| Compound | Theory | Remark | Electron barrier from the first layer into the second [eV] |
|---|---|---|---|
| Hg0.1875Zn0.6875Cd0.125Se/ZnSe0.9375Te0.0625 heterojunction, strained to InP (110) | ML-HSE06 + SOC | this method failed a lab check | 0.40 |